Surrogate-model predictions for materials that may not exist (not calculations).

ML-r2SCAN+U and HSE06 run on FeZrCl6 [P-31c] finished: high-frequency dielectric constant = 3.34
ML-DFT (r2SCAN) run on Rb2TiOs3O12 [C2, monoclinic] finished: high-frequency dielectric constant ε∞ (r2SCAN) = 10.4
ML-hybrid DFT (HSE06) run on cadmium orthoborate [R-3c, rhombohedral] finished: high-frequency dielectric constant = 3.37
ML-hybrid DFT (HSE06) run on MnCu3GeP2O10 [C2/m, monoclinic] finished: high-frequency dielectric constant = 3.45
ML-HSE06, on the structure from r2SCAN+U run on RbLuNiO3 [Cmcm] finished: high-frequency dielectric constant = 3.42
ML-hybrid DFT (HSE06) run on BeAl2GeO6 [Pnma, orthorhombic] finished: high-frequency dielectric constant = 3.16
ML-hybrid DFT (HSE06) run on Mg2RhSbO6 [R3, rhombohedral] finished: high-frequency dielectric constant = 4.41
ML-hybrid DFT (HSE06) run on Sr6Mg2As2Te5 [R-3m] finished: high-frequency dielectric constant = 5.98
ML-DFT (r2SCAN) run on Hf3ZnP2O11 [P42/mbc] finished: high-frequency dielectric constant = 3.79
ML-hybrid DFT (HSE06) run on CaY2F8 [P4/mmm, tetragonal] finished: high-frequency dielectric constant = 2.19
ML-hybrid DFT (HSE06) run on calcium metastannate [Pm, monoclinic] finished: high-frequency dielectric constant = 3.71
ML-DFT-PBEsol run on Pb2GaPaS6 [P21/c] finished: high-frequency dielectric constant = 10.0
ML-DFT (r2SCAN) run on La2(TeO3)3 [Pnma, orthorhombic] finished: high-frequency dielectric constant = 4.12
ML-DFT (r2SCAN) run on Dy2CuB8O16 [P2_1/c, monoclinic] finished: high-frequency dielectric constant ε∞ (r2SCAN) = 3.11
ML-r2SCAN and r2SCAN+rVV10 run on Pd3P2O8 [P-3m1, trigonal] finished: high-frequency dielectric constant = 4.47
ML-hybrid DFT (HSE06) run on SrHfF6 [Cmme, orthorhombic] finished: high-frequency dielectric constant = 2.28